Neural-network predictions (not simulated directly).

Calculations on Hf₂MgSn₃ (space group Fmmm) with ML-r2SCAN yield a lowest plasmon frequency of 15.2 eV.
Calculations on AgZr₃O₆ (space group R3̄) with ML-r2SCAN yield a lowest plasmon frequency of 1.5 eV.
With ML-r2SCAN, we obtain for CaAs5Si2 (space group Immm) a lowest plasmon frequency of 16.9 eV.
Calculations on Hf₃IrPd₂ (space group P4/mmm) with ML-r2SCAN yield a lowest plasmon frequency of 12.8 eV.
With ML-r2SCAN, we obtain for HfMg2Ti (space group P312) a lowest plasmon frequency of 13.5 eV.
Calculations on Y₂₄InGaAg₁₂ (space group C222₁) with ML-r2SCAN yield a lowest plasmon frequency of 11.7 eV.
Calculations on U₃Ag₃Zn₈ (space group P2₁2₁2₁) with ML-r2SCAN yield a lowest plasmon frequency of 12.7 eV.
With ML-r2SCAN, we obtain for Ta₃PdRh₂ (space group P4/mmm) a lowest plasmon frequency of 13.4 eV.